To the reader: each result here is what a machine-learned model estimates the named functional would give, not a calculation or measurement. Some random noise has been added.

ML-HSE06 puts the pair dissociation energy (energy needed to split the neutral pair into isolated neutral defects) for the 1NN complex of N on the As sublattice with substitutional Ru on the Al site in zinc-blende AlAs at 0.30 eV.
Property: defect-defect binding energy; system: Y on the La sublattice adjacent to the Br_O substitutional defect in LaAlO3 (remark: all defects neutral); ML-HSE06 value: 1.5 eV.
Result for interstitial Ru paired with the Ru_i defect at nearest-neighbour distance in LaAlO3, ML-HSE06 level, pair stabilization energy (energy saved by combining two neutral defects into a neutral complex): 0.9 eV.
Checked the ML-HSE06 pair stabilization energy (energy saved by combining two neutral defects into a neutral complex) for the first-neighbour pair formed by the H interstitial and a vacant Cd site in CdTe and got 2.3 eV.
Using ML-HSE06, we find that the binding energy (cost of moving the two defects far apart, all species neutral) for the N-on-C substitution next to one Se atom in place of a host C atom in 4H-SiC is 1.77 eV.
The pair binding energy (neutral charge states, negative if unbound) that ML-HSE06 assigns to a single Ti interstitial next to Y on the In sublattice in InGaAs2 (P-4m2) is about 0.3 eV.
When a defect pair in 4H-SiC with interstitial B next to one Br atom in place of a host C atom is treated with ML-HSE06, the pair stabilization energy (energy saved by combining two neutral defects into a neutral complex) is 0.3 eV.
ML-HSE06 | MgO containing the Zn_i defect and the As-on-Mg substitution as nearest neighbours (remark: all defects neutral) | defect-pair binding energy | 5.0 eV
As for an empty O lattice site and the B_Sn substitutional defect side by side in rutile SnO2 (remark: all defects neutral), the defect-pair binding energy with ML-HSE06 comes out at 3.2 eV.
Method: ML-HSE06; property: defect binding energy (pair and separate parts all uncharged, positive means bound); structure: Ni substituting for N and Nb substituting for N side by side in orthorhombic Si2N2O; value: about 0.1 eV.
Q: What is the ML-HSE06 binding energy (drop in energy from two distant neutral defects to one neutral pair) for CaF2 with interstitial Ti sitting right next to vanadium at an interstitial site? A: -0.08 eV.
Turning to the first-neighbour pair formed by W at an interstitial site and the Zn-on-Ga substitution in wurtzite GaN, the ML-HSE06 neutral-pair binding energy (positive when the pair is more stable than its separate neutral parts) amounts to 3.7 eV.
Entry for Hf substituting for Te and an added Nb atom on top of the layer side by side in monolayer MoTe2: ML-HSE06 binding energy (neutral pair relative to its separate neutral parts, positive if bound) = about 0.8 eV.
We consider the nearest-neighbour configuration of H at a site normally held by Se and a single Br atom replacing Se in monolayer MoSe2, for which the ML-HSE06 defect-pair binding energy (all species neutral, positive for attraction) is 1.4 eV.
Applied to substitutional H on the P site directly beside one As atom in place of a host P atom in GaP, ML-HSE06 gives the binding energy (cost of moving the two defects far apart, all species neutral) as 0.7 eV.
